README: all listed values are machine-learned estimates of what the stated method would give and should not be cited as calculations or measurements. Some random noise has been added.

The ML-predicted r2SCAN segregation energy (best interface site versus semiconductor bulk, negative values favour pile-up) for an interface between Rh2Si and Si(111) containing one Zn atom in an interstitial position (remark: an idealized interface) is -2.9 eV.
Next is a layer of W(110) on a substrate of Sc2O3(110) with 8.8 atoms/nm² of S sandwiched between them (remark: not checked against measurements), where ML-predicted r2SCAN puts the work of separation at 0.4 J m⁻².
The ML-predicted HSE06 prediction for the binding energy (neutral defects, positive means attraction) of interstitial S paired with interstitial Co in Ge is 1.57 eV.
What does ML-predicted r2SCAN give for the bulk-to-interface segregation energy of one Te atom in place of a host Si atom at the Si(111) face beneath a layer of Pb (remark: an idealized interface)? -2.2 eV.
We consider an interface holding 4.3 atoms/nm² of H between Au(111) and NbSi2(11-21) (remark: this method has passed no lab check, and failed one on pairs that react), for which the ML-predicted r²SCAN+rVV10 relaxed separation energy per unit area is 2.1 J m⁻².
Density functional theory with ML-predicted HSE06 puts the incremental binding energy (separate cluster and interstitial minus the combined complex, all neutral) for the defect in diamond cubic silicon (Fd-3m) made by adding interstitial Al to a vacant site bordered by one S in substitutional positions at 5.4 eV.
Entry for the Ag(111)/YB6(111) interface with P impurities at 1.2e15 cm⁻² (remark: not checked against measurements): ML-predicted r2SCAN relaxed adhesion energy (work per area to split the interface, minimized over which surface keeps the impurity) = about 0.3 J m⁻².
Next is the Mo (bcc)/Ge(111) heterointerface hosting a single Zn atom replacing Ge (remark: an idealized interface), where ML-predicted r2SCAN puts the energy of segregation (dopant at the optimal interface site minus dopant in the semiconductor) at about -0.94 eV.
If ML-predicted HSE06 is used for an interstitial Na atom held at a complex of one vacancy and four Sn on adjoining lattice sites in diamond-cubic germanium (Fd-3m) (remark: all defects neutral), the resulting incremental interstitial binding energy is 1.10 eV.
Next is Zn at an interstitial site at the junction of WSi2 and Si(100) (remark: an idealized interface), where ML-predicted r2SCAN puts the segregation energy at about -2.40 eV.
The table lists the ML-predicted HSE06 binding energy for vanadium at a site normally held by Mo and the Co adatom in adjacent positions in the 1L-MoS2 lattice (remark: all defects neutral) as 1.7 eV.
System: a single C interstitial at the Ge(100) face beneath a layer of ErSi (CrB type) (remark: an idealized interface); functional: ML-predicted r2SCAN; segregation energy (energy change on moving the dopant from inside the semiconductor to its most stable interface site): about -2.94 eV.
The dopant segregation energy for B on the Si sublattice at an interface site in the NbIr/Si(110) stack (remark: an idealized interface), according to ML-predicted r2SCAN, is -0.4 eV.
Our ML-predicted r2SCAN estimate of the interfacial segregation energy (energy at the preferred interface site, taking the semiconductor interior as zero) for the LaSi (FeB type)/Ge(110) heterointerface hosting a substitutional Ga atom (remark: an idealized interface) is -0.22 eV.
With ML-predicted HSE06, the neutral-interstitial binding energy for a dopant-vacancy complex of composition SiV in α-Ge after capturing the Zn_i defect is about 4.7 eV.
Using ML-predicted r2SCAN, we find that the interfacial segregation energy for an interface between HfOs and Si(110) containing a single N atom replacing Si (remark: an idealized interface) is -2.28 eV.
As for the CoSi/Ge(100) heterointerface hosting an extra Ta atom between lattice sites (remark: an idealized interface), the segregation energy with ML-predicted r2SCAN comes out at about -3.7 eV.
